Output of a DFT surrogate for materials that may not exist (not simulated directly).

[ML-r2SCAN meta-GGA] KFeSe2 (Cmc21, #36), absolute temperature 300 K: isotopically pure lattice thermal conductivity = 0.90 W/(m K)